# Learned estimates of DFT results

Zr5N6 in C2/m was studied in ML-r²SCAN, where its spectral extent of optical hyperbolicity equals 0.000 eV.

Within ML-r²SCAN, V2Ga3 in R-3m is found to have a spectral extent of optical hyperbolicity of 0.000 eV.

Within ML-r²SCAN, Ho5GaS4 in I4/m is found to have a spectral extent of optical hyperbolicity of 0.000 eV.

Ca2MgIn6 in P-3m1 was studied in ML-r²SCAN, where its spectral extent of optical hyperbolicity equals 0.000 eV.

Ba3Pt2Ge3 in Cmcm was studied in ML-r²SCAN, where its spectral extent of optical hyperbolicity equals 0.004 eV.

FrAu in Cmcm was studied in ML-r²SCAN, where its spectral extent of optical hyperbolicity equals 0.000 eV.

Within ML-r²SCAN, SrPdGaCu2 in Imm2 is found to have a spectral extent of optical hyperbolicity of 0.000 eV.

Within ML-r²SCAN+rVV10, Ba7Sb3Pd2 in Fmmm is found to have a spectral extent of optical hyperbolicity of 0.003 eV.